Calculated results with some random noise added

approximate r2SCAN gives vacancy-mediated La_Ga (V_Ga partner) carrying total charge -3 in GaN (wurtzite) a migration energy (within the (0 0 1) plane) of 2.75 eV.
approximate HSE06 gives the La_Hf-La_Hf complex in monoclinic HfO2 (remark: the host may rearrange around La_Hf–La_Hf(+1); a lower state of La_Hf–La_Hf(+1) may be missing; the host may rearrange around La_Hf–La_Hf(0)) a position of the +1/0 level above the VBM of 0.35 eV.
approximate HSE06 gives silicon substituting for hafnium paired with a H_i interstitial in Hf0.5Zr0.5O2 in hafnia's polar orthorhombic form, with Hf and Zr in alternate (001) planes a binding energy of the +1 complex of 0.96 eV.
approximate HSE06 predicts that As at a Si site next to a vacant Si site in 4H-SiC (remark: As_Si–v_Si(0) can rearrange into a lower defect; As_Si–v_Si can rearrange into a lower defect) has a ε(0/-1) − E_V of 2.03 eV.